Approximate values from a learned model for possibly hypothetical materials.

[ML-r2SCAN] Ba4Ta2O9 in P21/c, (10-1) face, from the bulk band edges: CBM depth below vacuum = 0.31 eV